Estimates from a network trained on simulations.

| Formula | Space group | Method | Static dielectric constant |
|---|---|---|---|
| Rb2TeOF4 | Cmcm | ML-r2SCAN meta-GGA | 6.7 |